Estimates for ideal, clean interfaces

Compound & Functional & Remark & Result \\
\hline
I41/a ZrGeO4 (001) with a Pm-3m SrTl (110) overlayer & ML-estimated r²SCAN+rVV10 & this method failed a lab check: work of separation & separation work 0.95 J/m^2 \\
I4/mcm CoSn2(100) on I4/mcm W2B(211) & ML-estimated r²SCAN+rVV10 & - & separation work 2.66 J/m^2 \\
P63mc CdSe (0001)A with a Pa-3 PdAs2 (111) overlayer & ML-estimated r²SCAN+rVV10 & this method failed a lab check: work of separation & separation work 1.02 J/m^2 \\
R-3m Ge4As2Te7 (0001) with a C2/m MnPS3 (001) overlayer & ML-estimated r²SCAN+rVV10 & - & separation work 0.23 J/m^2 \\
P42/mnm MoO2 (001) with a P63/mmc Ti2AlN (0001) overlayer & ML-estimated r²SCAN+rVV10 & - & separation work 4.3 J/m^2 \\
Ni (111)/N-terminated antiperovskite-type Ti3AlN (111) interface & ML-estimated r²SCAN+rVV10 & this method has passed no lab check, and failed one on pairs that react & ideal work of separation (W_sep) 3.83 J/m^2 \\
C2/m HgCdO2 (11-1) with a Fm-3m NbN (100) overlayer & ML-estimated r²SCAN+rVV10 & this method failed a lab check: work of separation & separation work 2.47 J/m^2 \\
P-43m Cu3VS4 (110) with a Fm-3m HfB12 (100) overlayer & ML-estimated r²SCAN+rVV10 & this method failed a lab check: work of separation & separation work 1.34 J/m^2 \\
R3m BaTiO3 (11-20) with a P21/m Bi2In4S9 (100) overlayer & ML-estimated r²SCAN+rVV10 & - & separation work 0.72 J/m^2 \\
I-42m Cu2CdGeTe4 (001) with a Fm-3m TiN (100) overlayer & ML-estimated r²SCAN+rVV10 & this method failed a lab check: work of separation & separation work 1.03 J/m^2 \\
P-3m1 SiTe2 (0001) with an I4/mcm TiSb2 (101) overlayer & ML-estimated r²SCAN+rVV10 & - & separation work 0.85 J/m^2 \\
Pm-3m AuZn (110) with a Fd-3m PrMg2 (110) overlayer & ML-estimated r²SCAN+rVV10 & - & separation work 2.51 J/m^2 \\
P-3m1 Ni2In3 (01-11) with a Fddd TiSi2 (001) overlayer & ML-estimated r²SCAN+rVV10 & - & separation work 2.26 J/m^2 \\
Pm-3m TbMg (110) with a Fd-3m TiW (111) [bcc (111)] overlayer & ML-estimated r²SCAN+rVV10 & - & separation work 2.99 J/m^2 \\
Ia-3 Sc2O3 (110) with a C2/m Nb2Se (001) overlayer & ML-estimated r²SCAN+rVV10 & this method failed a lab check: work of separation & separation work 1.25 J/m^2 \\
Pm-3m TiRe(111) on P6/mmm AlB2(10-11) & ML-estimated r²SCAN+rVV10 & - & separation work 4.39 J/m^2 \\